* BGO (Bi4Ge3O12), (332) slab, from the bulk band edges: ML-r2SCAN ionization energy 6.77 eV
* orthorhombic Cs6GaAs3(001) surface (#18), from the bulk band edges: ML-HSE06 ionization energy 1.83 eV
* rhombohedral KGaBr4(11-20) surface (#161), from the bulk band edges: ML-r2SCAN+rVV10 ionization energy 7.45 eV
* rhombohedral Y6Hf3TiSe15S2(2-1-13) surface (#146), from the bulk band edges: ML-HSE06 ionization energy 6.21 eV
* monoclinic SrNiF4(001) surface (#14), from the bulk band edges: ML-r2SCAN+U ionization energy 7.07 eV
* AgPdInO4 (Imma), (101) surface, from the bulk band edges: ML-r2SCAN ionization energy 4.99 eV
* orthorhombic Hg2MgSe3(110) surface (#36), from the bulk band edges: ML-r2SCAN+rVV10 ionization energy 5.85 eV
* cubic AlP(100) surface (#216), from the bulk band edges: ML-HSE06 ionization energy 5.99 eV
* cubic Nd4Si4O5N6(110) surface (#198), from the bulk band edges: ML-r2SCAN+U (remark: 4f levels left out) ionization energy 5.18 eV
* monoclinic AgCd2AlTe4(10-2) surface (#10), from the bulk band edges: ML-r2SCAN+rVV10 ionization energy 4.94 eV
* monoclinic CuC2O4·2H2O(100) surface (#15), from the bulk band edges: ML-r2SCAN+U+rVV10 ionization energy 6.50 eV
* YMg3P3 (P63/mmc), (11-24) surface, from the bulk band edges: ML-HSE06 ionization energy 4.56 eV
* Fe2S3 (R-3c), (0001) surface, from the bulk band edges: ML-HSE06 ionization energy 6.63 eV
* monoclinic PtTi11O24(100) surface (#8), from the bulk band edges: ML-HSE06 ionization energy 7.88 eV
* tetragonal KTl(SeH)2(310) surface (#87), from the bulk band edges: ML-HSE06 ionization energy 4.91 eV
* triclinic CsAlInAg5Te5(-111) surface (#2), from the bulk band edges: ML-HSE06 ionization energy 4.90 eV
* orthorhombic InNbTeO5(TeO3) (#29), (010) slab, from the bulk band edges: ML-HSE06 ionization energy 7.87 eV
* tetragonal InO(100) surface (#92), from the bulk band edges: ML-HSE06 ionization energy 6.05 eV
* BaMgZnS3 (Cmcm), (130) surface, from the bulk band edges: ML-r2SCAN ionization energy 4.87 eV
* monoclinic BiS2(001) surface (#12), from the bulk band edges: ML-r2SCAN+rVV10 ionization energy 5.13 eV
* cubic K3InSe3(210) surface (#198), from the bulk band edges: ML-r2SCAN+rVV10 ionization energy 4.44 eV
* Ca2SnTiGe2O10 (P-1), (110) surface, from the bulk band edges: ML-r2SCAN ionization energy 7.54 eV
* t-HfO2(001) surface, from the bulk band edges: ML-r2SCAN ionization energy 8.44 eV
* monoclinic KOH·H2O(011) surface (#14), from the bulk band edges: ML-HSE06 ionization energy 6.02 eV
* 4H-BaMnO2(112) surface, from the bulk band edges: ML-r2SCAN+U ionization energy 3.73 eV
* BaInTiNbO6 (R3m), (11-20) surface, from the bulk band edges: ML-HSE06 ionization energy 5.55 eV
* Na2ZrTe3 (C2/m), (40-1) surface, from the bulk band edges: ML-HSE06 ionization energy 4.95 eV
* KC6HF4Cl2·2H2O (P21/c), (100) surface, from the bulk band edges: ML-HSE06 ionization energy 6.67 eV
* Sc3AlO6 (R-3), (21-30) surface, from the bulk band edges: ML-HSE06 ionization energy 6.88 eV
* orthorhombic MgCdSe2(001) surface (#38), from the bulk band edges: ML-r2SCAN+rVV10 ionization energy 6.22 eV
* triclinic CaFe2(P2O7)2(112) surface (#2), from the bulk band edges: ML-HSE06 ionization energy 9.83 eV
* Y2CrF8 (C2/m), (010) surface, from the bulk band edges: ML-HSE06 ionization energy 5.78 eV